Values estimated by a neural network (not simulated directly)

Compound & Space group & Case & Method & Formation energy of a close antisite pair [eV] \\
\hline
Ti4ON3 & Pm-3m & N and O on each other's sites, charge: 0 & ML-r²SCAN & -0.37 \\
FeNiB$_{2}$ & No. 11 & pair of B_Ni and Ni_B antisite defects, charge: 0 & ML-r²SCAN & 2.68 \\